Machine-learning estimates, not calculations

tetragonal BaCu2O2 (001)/orthorhombic SrZrO3 (010) | ML-estimated r²SCAN+rVV10 | work of separation 2.41 J/m²